Machine-learning estimates, not calculations

baddeleyite-type HfO2, N substituting for O next to N in place of one O atom
functional: estimated HSE06
remark: shallow levels aren't counted
transition level for +2/+1 relative to the VBM: 2.41 eV

4H-SiC (P63mc), Ag on Si's site next to Si on C's site
functional: surrogate HSE06
pair binding energy at total charge -2: 0.61 eV